| formula | symmetry | case | method | remark | result |
|---|---|---|---|---|---|
| K (110) bonded to YF3 (001) (β-YF3 structure) | - | - | ML-r2SCAN+rVV10 | this method failed a lab check | work of separation 0.53 J/m² |
| monolayer h-BN on HfTe2 | - | - | ML-r2SCAN+rVV10 with HSE06 band edges | this method failed a lab check | electron barrier 3.75 eV |
| NiSn(SO4)2 | C2/m, No. 12 | - | ML-r2SCAN+U | - | hole mass 3.04 m_e |
| Sc2Al7(11-21) surface | P-31m, No. 162 | - | ML-r2SCAN | - | surface energy 1.19 J/m2 |
| Sc3InP2(110) surface | P4_2/n, No. 86 | - | ML-r2SCAN | - | surface energy 0.99 J/m2 |
| Hf2PdCu3Si2 | P3m1, No. 156 | - | ML-r2SCAN | - | plasma frequency 3.01 eV |
| Ca3As2H2O5(103) surface | Immm, No. 71 | from the bulk band edges | ML-HSE06 | - | ionization energy 4.85 eV |
| amorphous Se28Ge15S57 | - | - | ML-r2SCAN+D3 | a learned potential made the glass | formation energy -0.07 eV/atom |
| Ba in Al at 850 K | - | - | ML-r2SCAN | - | free energy of segregation to grain boundaries -2.20 eV |
| Te0.82In0.09S0.09 glass | - | - | ML-r2SCAN+rVV10 | a learned potential made the glass | Young's modulus 20.6 GPa |
| LiNd6O4(BO3)3F2(110) surface | C2/c, No. 15 | - | ML-r2SCAN | 4f levels left out | ionization energy 5.74 eV |
| Hf2Rh6H | Fm-3m, No. 225 | - | ML-r2SCAN | - | plasma frequency 5.39 eV |